Machine-learning estimates, not calculations

ML-estimated r2SCAN+rVV10 predicts that Fm-3m Al(100) on I-42d CuPN2(101) (remark: this method failed a lab check: work of separation) has an interfacial work of separation of 2.7 J/m². ML-estimated r2SCAN+rVV10 gives a HfRu(111)/thallium bismuth sulfide (0001) junction (remark: this method failed a lab check: work of separation) an interfacial work of separation of 1.6 J/m². ML-estimated r2SCAN+rVV10 gives R-3m PdCoO2(01-15) on R-3m Ca2PI(0001) (remark: this method failed a lab check: work of separation) an interfacial work of separation of 0.7 J/m². ML-estimated r2SCAN+rVV10 gives a trimolybdenum silicide (110)/tetragonal barium titanate (110) junction (remark: this method failed a lab check: work of separation) an interfacial work of separation of 2.1 J/m². ML-estimated r2SCAN+rVV10 gives a tungsten diphosphide (010)/Nb2Se3(10-1) junction an interfacial work of separation of 0.5 J/m². ML-estimated r2SCAN+rVV10 gives a dicesium trisulfide (110)/KHoS2(0001) junction an interfacial work of separation of 0.5 J/m². ML-estimated r2SCAN+rVV10 gives a hafnium(0001)/strontium sulfide (100) junction (remark: this method failed a lab check: work of separation) an interfacial work of separation of 1.1 J/m². ML-estimated r2SCAN+rVV10 gives a CaMg2As2(0001)/cadmium fluoride (111) junction an interfacial work of separation of 1 J/m². ML-estimated r2SCAN+rVV10 predicts that a SrPd2(110)/titanium carbide (100) junction has an interfacial work of separation of 2.2 J/m². ML-estimated r2SCAN+rVV10 gives a trimolybdenum silicide (100)/niobium triselenide (001) junction an interfacial work of separation of 2.4 J/m². ML-estimated r2SCAN+rVV10 predicts that a FeNi(100)/BBO(11-20) junction (remark: this method failed a lab check: work of separation) has an interfacial work of separation of 0.8 J/m². ML-estimated r2SCAN+rVV10 predicts that a cadmium(0001)/rubidium calcium fluoride (100) junction (remark: this method failed a lab check: work of separation) has an interfacial work of separation of 0.3 J/m².